At the ML model of the study of a defect (r²SCAN+rVV10, against HSE06's band edges) level, zinc in an interstitial position in rhombohedral HgInSbTe in R3m, #160 (remark: further charges may be stable) shows a defect formation energy at mid-gap under the most favorable growth conditions of 1.05 eV. According to ML-r²SCAN+rVV10, the orthorhombic RbAuUSe$_3$(010) surface in Cmcm, #63 has a surface energy γ of 0.40 J m⁻². At the ML-r²SCAN+rVV10 with HSE06 band edges level, silver on the strontium site in orthorhombic SrYAgS$_3$ in Cmcm, #63 (remark: further charges may be stable) shows a (0/−) defect level above the top of the valence band of 0.25 eV. At the ML-DFT-HSE06 level, Al4SnS7 in Pmn21 shows an estimated electronic band gap of 3.76 eV. At the ML-DFT-r2SCAN level, Yb3Ge5 on Si(001) shows a specific interfacial energy of 0.76 J m⁻². According to ML-r²SCAN+rVV10 with HSE06 band edges, tetragonal SnO$_2$(100) on cubic CaSe(100) has a valence band offset E$_v$(SnO$_2$) − E$_v$(CaSe) of -2.70 eV. According to ML-DFT-HSE06, monoclinic CsCaWReO$_8$ in P2/c, #13 has an estimated electronic band gap of 4.59 eV. At the ML-DFT-HSE06 level, MnTiGeO6 in P42nm shows an ion-clamped dielectric constant of 5.89.